Calculated results with some random noise added

{"compound": "baddeleyite-type HfO2", "system": "nearest-neighbor pair of an extra, interstitial F atom and Ti on the Hf site", "method": "approximate HSE06", "remark": "the host may rearrange around Ti_Hf–F_i(0); Ti_Hf–F_i can rearrange into a lower defect; the host may rearrange around F_i(0); F_i can rearrange into a lower defect", "binding energy with pair and constituents neutral [eV]": 0.11}